ML-DFT-r2SCAN predicts that B₂InLuO₆ (R-3) has a conduction-band polaron binding energy of 152 meV. ML-r2SCAN+rVV10 and r2SCAN predicts that Sr2MgBiAs (Cmc21) has a conduction-band polaron binding energy of 14 meV. ML-r2SCAN+rVV10 and r2SCAN predicts that Cs₂Se (caesium selenide) (Fm-3m) has a conduction-band polaron binding energy of 35 meV. ML-r2SCAN+rVV10 and r2SCAN predicts that OSnSrTe (Pnma) has a conduction-band polaron binding energy of 24 meV. ML-DFT-r2SCAN predicts that Ca6ZrO8 (Fm-3m) has a conduction-band polaron binding energy of 199 meV. ML-DFT-r2SCAN gives BaPdWO6 (P312) a conduction-band polaron binding energy of 200 meV. ML-r2SCAN+rVV10 and r2SCAN gives InScSr₂Te₅ (Cmc2₁) a conduction-band polaron binding energy of 22 meV. ML-DFT-r2SCAN gives CsNa2BO3 (Pmmn) a conduction-band polaron binding energy of 142 meV.